Calculated results with some random noise added

{"formula": "monoclinic HfO2", "sg": "P21/c", "case": "F on O's site next to Zr on Hf's site", "xc": "approximate HSE06", "binding energy (positive if they attract) (F_O(0) + Zr_Hf(0) → F_O–Zr_Hf(0)) [eV]": 0.64}